Estimated by a model fitted to DFT

2H-AlN, Zn-W pair (Zn_Al–W_Al) by estimated hybrid DFT (HSE06) => pair binding energy ((W_Al-Zn_Al)¹⁺ from W_Al²⁺ + Zn_Al¹⁻, positive means attraction) 1.09 eV
SiC in P63mc, Mn migration by the vacancy mechanism, 4H, on C's site, paired with a vacancy of C, charge +3 by ML-predicted DFT (r2SCAN) => migration barrier 5.57 eV